| Formula | Symmetry | Method | 700–1350 nm absorption cross section per volume of a sphere in water in the small-particle limit [μm²/μm³] |
|---|---|---|---|
| Mg₄Zn₃Au | P4/mmm | ML-r²SCAN | 1.0 |
| HfTiZn₈Fe₁₀ | P4/mmm | ML-r²SCAN | 4.6 |
| InCuGaV | Pmmm | ML-r²SCAN | 3.8 |
| SrCa₂Tl₂Al | Cmcm | ML-r²SCAN | 5.0 |